Estimates, from a fitted model

Columns: ML-estimated a-axis length [angstroms]; ML-estimated bulk modulus K [GPa]
R3 Cs2TeH6SeO10 9.5 23.6
Hf₆NiPb₂ (No. 189) 7.9 119
I-43d Pr1.5Ca1.5Te4 9.1 43.2
R-3c K2S3MnO11 8.4 37.2
Mo₃As₅.₅₅Te₁.₄₅ (No. 229) 9.3 130
La₂Nb₃S₆ (No. 193) 7.8 94
Cs₂LiDyBr₆ (No. 139) 9.3 17.1
R-3m RbSmTe2 4.55 28.3
P4/nmm MgFeGe 4.03 85
TaZn₂ (No. 194) 5.11 164
CaAl₆O₁₀ (No. 227) 8.3 191
YbTaMn₂O₆ (No. 146) 5.42 151
P-3m1 Y1.212Mn0.94Ge0.82Bi0.808Te5 4.98 37.6
LiAl₀.₃₆Co₀.₆₄O₂ (No. 166) 3.03 154
Tb₂Pb₂O₇ (No. 227) 10.7 166
I4/mmm Ca2Mn3(AsO)2 4.02 67